Predictions of a model fitted to DFT (not first-principles results).

InGaAs (In fraction 0.5)–Al0.5625Ga0.4375As0.3125Sb0.6875 heterointerface (substrate: InP(001))
functional: ML-HSE06 + spin-orbit coupling
remark: this method failed a lab check
conduction band offset of Al0.5625Ga0.4375As0.3125Sb0.6875 with respect to In0.5Ga0.5As: 1.00 eV

InGaSb (In fraction 0.0625)–GaAsSb (Sb fraction 0.9375) heterointerface (substrate: InP(001))
functional: ML-HSE06 + spin-orbit coupling
remark: this method failed a lab check
conduction band offset of GaAs0.0625Sb0.9375 with respect to In0.0625Ga0.9375Sb: 0.02 eV

GaAsP (P fraction 0.875)–GaAsP (P fraction 0.625) heterointerface (substrate: GaAs(001))
functional: ML-HSE06 + spin-orbit coupling
remark: this method failed a lab check
conduction band offset of GaAs0.375P0.625 with respect to GaAs0.125P0.875: 0.14 eV

InGaP (In fraction 0.8125)–Hg0.0625Cd0.8125Mg0.125S0.8125Se0.1875 heterointerface (substrate: InP(001))
functional: ML-HSE06 + spin-orbit coupling
remark: this method failed a lab check
conduction band offset of Hg0.0625Cd0.8125Mg0.125S0.8125Se0.1875 with respect to In0.8125Ga0.1875P: -0.21 eV

AlAs–In0.5625Al0.0625Ga0.375As0.625P0.375 heterointerface (substrate: GaAs(110))
functional: ML-HSE06 + spin-orbit coupling
remark: this method failed a lab check
conduction band offset of In0.5625Al0.0625Ga0.375As0.625P0.375 with respect to AlAs: -0.23 eV

In0.375Al0.25Ga0.375P/AlAs0.8125Sb0.1875 on InP(001)
functional: ML-HSE06 + spin-orbit coupling
remark: this method failed a lab check
conduction band offset of AlAs0.8125Sb0.1875 with respect to In0.375Al0.25Ga0.375P: 0.04 eV

Ge–Al0.6875Ga0.3125As0.8125Sb0.1875 heterointerface (substrate: GaAs(001))
functional: ML-HSE06 + spin-orbit coupling
remark: this method failed a lab check
conduction band offset of Al0.6875Ga0.3125As0.8125Sb0.1875 with respect to Ge: 0.11 eV

AlGaAs (Al fraction 0.1875)–In0.3125Al0.6875As0.1875P0.8125 heterointerface (substrate: GaAs(110))
functional: ML-HSE06 + spin-orbit coupling
remark: this method failed a lab check
conduction band offset of In0.3125Al0.6875As0.1875P0.8125 with respect to Al0.1875Ga0.8125As: -0.06 eV

Al0.375Ga0.625As0.25Sb0.75/Al0.9375Ga0.0625As0.1875Sb0.8125 on GaAs0.4375Sb0.5625(001)
functional: ML-HSE06 + spin-orbit coupling
remark: this method failed a lab check
conduction band offset of Al0.9375Ga0.0625As0.1875Sb0.8125 with respect to Al0.375Ga0.625As0.25Sb0.75: -0.08 eV

In0.125Al0.1875Ga0.6875N–AlGaN (Al fraction 0.9375) heterointerface (substrate: InN(0001))
functional: ML-HSE06 + spin-orbit coupling
remark: this method failed a lab check
conduction band offset of Al0.9375Ga0.0625N with respect to In0.125Al0.1875Ga0.6875N: 0.99 eV

CdMgSe (Cd fraction 0.9375)–MgSTe (Te fraction 0.6875) heterointerface (substrate: AlP(001))
functional: ML-HSE06 + spin-orbit coupling
remark: this method failed a lab check
conduction band offset of MgS0.3125Te0.6875 with respect to Cd0.9375Mg0.0625Se: 0.86 eV

GaAs0.5625Sb0.4375/In0.8125Al0.1875P on AlP(001)
functional: ML-HSE06 + spin-orbit coupling
remark: this method failed a lab check
conduction band offset of In0.8125Al0.1875P with respect to GaAs0.5625Sb0.4375: -0.07 eV

Al0.8125Ga0.1875Sb0.875P0.125–Ge heterointerface (substrate: InP(110))
functional: ML-HSE06 + spin-orbit coupling
remark: this method failed a lab check
conduction band offset of Ge with respect to Al0.8125Ga0.1875Sb0.875P0.125: -0.61 eV

In0.4375Al0.1875Ga0.375As0.5Sb0.5–ZnTe heterointerface (substrate: InAs(001))
functional: ML-HSE06 + spin-orbit coupling
remark: this method failed a lab check
conduction band offset of ZnTe with respect to In0.4375Al0.1875Ga0.375As0.5Sb0.5: 0.95 eV

Zn0.25Cd0.5625Mg0.1875Se–MgSeTe (Te fraction 0.25) heterointerface (substrate: InP(001))
functional: ML-HSE06 + spin-orbit coupling
remark: this method failed a lab check
conduction band offset of MgSe0.75Te0.25 with respect to Zn0.25Cd0.5625Mg0.1875Se: 0.95 eV

In0.125Al0.3125Ga0.5625N–MgZnO (Mg fraction 0.0625) heterointerface (substrate: AlN(0001))
functional: ML-HSE06 + spin-orbit coupling
remark: this method failed a lab check
conduction band offset of Mg0.0625Zn0.9375O with respect to In0.125Al0.3125Ga0.5625N: -0.27 eV

In0.1875Ga0.8125As0.75P0.25–InAs heterointerface (substrate: Ge0.9Sn0.1(001))
functional: ML-HSE06 + spin-orbit coupling
remark: this method failed a lab check
conduction band offset of InAs with respect to In0.1875Ga0.8125As0.75P0.25: -0.49 eV

Cd0.0625Mg0.9375Se/In0.5625Al0.4375As0.9375P0.0625 on ZnTe(001)
functional: ML-HSE06 + spin-orbit coupling
remark: this method failed a lab check
conduction band offset of In0.5625Al0.4375As0.9375P0.0625 with respect to Cd0.0625Mg0.9375Se: -0.58 eV

Al0.375Ga0.625As0.8125Sb0.1875/Al0.375Ga0.625As0.6875Sb0.3125 on Zn0.575Cd0.425Se(001)
functional: ML-HSE06 + spin-orbit coupling
remark: this method failed a lab check
conduction band offset of Al0.375Ga0.625As0.6875Sb0.3125 with respect to Al0.375Ga0.625As0.8125Sb0.1875: 0.09 eV

In0.3125Ga0.6875As/Al0.0625Ga0.9375Sb on InAs(001)
functional: ML-HSE06 + spin-orbit coupling
remark: this method failed a lab check
conduction band offset of Al0.0625Ga0.9375Sb with respect to In0.3125Ga0.6875As: 0.86 eV

GaAs0.875P0.125/Al0.9375Ga0.0625As0.0625P0.9375 on GaAs0.25P0.75(001)
functional: ML-HSE06 + spin-orbit coupling
remark: this method failed a lab check
conduction band offset of Al0.9375Ga0.0625As0.0625P0.9375 with respect to GaAs0.875P0.125: -0.53 eV

GaAsSb (Sb fraction 0.4375)–Si heterointerface (substrate: Si0.5Ge0.5(001))
functional: ML-HSE06 + spin-orbit coupling
remark: this method failed a lab check
conduction band offset of Si with respect to GaAs0.5625Sb0.4375: -0.64 eV

ZnCdSe (Zn fraction 0.5625)–Zn0.4375Cd0.1875Mg0.375S0.375Se0.625 heterointerface (substrate: InP(001))
functional: ML-HSE06 + spin-orbit coupling
remark: this method failed a lab check
conduction band offset of Zn0.4375Cd0.1875Mg0.375S0.375Se0.625 with respect to Zn0.5625Cd0.4375Se: 0.42 eV

SiGe (Ge fraction 0.90625)–AlAsP (P fraction 0.875) heterointerface (substrate: In0.25Ga0.75As(001))
functional: ML-HSE06 + spin-orbit coupling
remark: this method failed a lab check
conduction band offset of AlAs0.125P0.875 with respect to Si0.09375Ge0.90625: -0.24 eV